Surrogate-model predictions

When the Cs$_2$S$_3$ (110)/Cu$_3$PSe$_4$ (010) interface is calculated with estimated r²SCAN+rVV10, the work of separation W$_{sep}$ is 0.4 J m⁻². When I4/mmm TiAl3(001) on R-3m CaCN2(01-12) is calculated with estimated r²SCAN+rVV10 (remark: this method failed a lab check: work of separation), the work of separation W$_{sep}$ is 0.9 J m⁻². We ran estimated r²SCAN+rVV10 on the LaRh (010)/Ag$_3$AsS$_3$ (11$\bar{2}$0) interface (remark: this method failed a lab check: work of separation) and found that its work of separation W$_{sep}$ is 1.9 J m⁻². When the Mo$_3$Si (100)/NbP (001) interface is calculated with estimated r²SCAN+rVV10, the work of separation W$_{sep}$ is 5.2 J m⁻². When the NbGa$_3$ (112)/LuIr$_2$ (110) interface is calculated with estimated r²SCAN+rVV10, the work of separation W$_{sep}$ is 3.7 J m⁻². When Tl (0001) in contact with rock salt-type NbC (110) is calculated with estimated r²SCAN+rVV10 (remark: this method has passed no lab check, and failed one on pairs that react), the work of separation W$_{sep}$ is 1.8 J m⁻². When Pb (111) in contact with YB-ended aluminium diboride-type YB$_2$ (11$\bar{2}$1) is calculated with estimated r²SCAN+rVV10 (remark: this method has passed no lab check, and failed one on pairs that react), the work of separation W$_{sep}$ is 1.3 J m⁻². When the NiB (110)/Cu$_2$ZnGeTe$_4$ (100) interface is calculated with estimated r²SCAN+rVV10 (remark: this method failed a lab check: work of separation), the work of separation W$_{sep}$ is 1.4 J m⁻². We ran estimated r²SCAN+rVV10 on Fm-3m La(100) on I41/amd Mo2N(101) and found that its work of separation W$_{sep}$ is 3.4 J m⁻². When Pm-3m FeNi3(100) on P4/mbm YB4(001) is calculated with estimated r²SCAN+rVV10, the work of separation W$_{sep}$ is 4.6 J m⁻². We ran estimated r²SCAN+rVV10 on Pm-3m YAg(110) on C2/m CuAl(11-2) and found that its work of separation W$_{sep}$ is 2.7 J m⁻². When the Ru$_5$Si$_3$ (110)/AgLaOS (001) interface is calculated with estimated r²SCAN+rVV10 (remark: this method failed a lab check: work of separation), the work of separation W$_{sep}$ is 2.1 J m⁻². When the rock-salt NbN (100)/Ni$_3$P (110) interface is calculated with estimated r²SCAN+rVV10, the work of separation W$_{sep}$ is 2.4 J m⁻². We ran estimated r²SCAN+rVV10 on the V$_3$Si (110)/AgScO$_2$ (01$\bar{1}$2) interface (remark: this method failed a lab check: work of separation) and found that its work of separation W$_{sep}$ is 3 J m⁻². When the cubic La (100)/TiGe$_2$ (001) interface is calculated with estimated r²SCAN+rVV10, the work of separation W$_{sep}$ is 2.6 J m⁻². We ran estimated r²SCAN+rVV10 on the HfN (100)/YPtSb (100) interface (remark: this method failed a lab check: work of separation) and found that its work of separation W$_{sep}$ is 1.8 J m⁻².